# Approximate values from a learned model for materials that may not exist

compound	method	remark	material density [g/cc]
amorphous Pb51Sr49 oxynitride with 24% N	ML-r²SCAN+rVV10	a learned potential made the glass	6.26
amorphous In21Ge36Sn28Se15	ML-r²SCAN+rVV10	a learned potential made the glass	5.86
indium aluminum zinc oxide glass (Al/(In+Al+Zn) = 0.25, Zn/(In+Al+Zn) = 0.14)	ML-r²SCAN+rVV10	a learned potential made the glass	5.90
amorphous Hf75Ti25 oxide	ML-r²SCAN+rVV10	a learned potential made the glass	8.24